Estimates, from a fitted model

compound | ML-estimated fundamental band gap [eV]
Zn0.92Hg0.08CdS2, 2.66
Cs2ZnGe3O8, 5.00
Pb0.8Sr0.2Se, 0.69
In0.19Ga0.81As0.3P0.7, 2.02
Sc2Ti3O9, 3.47
Ag2InLiCl6, 3.36
Ar0.85Sc0.15, 5.49
Si0.1TeIn0.9, 0.65
CuCSNI0.008Br0.002, 3.85
K4Ge(ZrSe3)4, 1.43
S3Na2O10, 7.35
PbI0.04F1.96 (Fm-3m, #225), 5.47
Ba10SbPSe7S6, 2.24
Ga2Te0.1S2.9, 2.90
CsSn0.43Ge0.57Br3, 2.04
Cu3NbS3.7Se0.3 (P-43m, #215), 2.50
SiRuSb, 0.66
Tm0.25Y0.75AsS4, 2.23
PbAsO3, 3.45
La4Zn4HgSe4S7, 2.33
Li5(AsO4)Te, 3.46
Gd2TiSrS6, 1.06
Fe0.08V1.92O3, 0.66
KLaZnS3, 3.39